Estimates, from a fitted model

# ML-estimated forbidden gap [eV]; ML-estimated formation energy [eV/atom]; ML-estimated modulus of compression [GPa]
Mn0.3Cd0.7SiN2: 3.05 -0.8 178
RbAu2.55Li0.45Se2: 1.47 -0.55 21.4
STeZr: 0.68 -1.4 35.1
Cu10.78Cd0.22V6O26: 1.85 -1.6 69
BrCrSe: 1.33 -0.9 19.3
Au3Cl14HLaNa3: 2.16 -1.2 15.8
Cl21Cs4Pr3Zr2: 5.00 -2.4 15.9
FeBi2Te2.8S1.2: 0.21 -0.25 30.4
NaNdS3: 2.36 -1.6 39.8
Bi4Mn4O17Pm2: 1.55 -2.1 123
Li0.92Rb0.08H4SeNO4: 5.35 -1.0 20.7
O8SnSrV2: 2.78 -2.5 59
AlRb2Se4Sm: 2.76 -1.7 23.7
Zn1.02Si0.41Ag0.1Cu1.96Ge0.57Se4: 1.59 -0.46 68
Cd3Cs2S4: 3.18 -1.0 26.7
AgBS2: 3.36 -0.36 79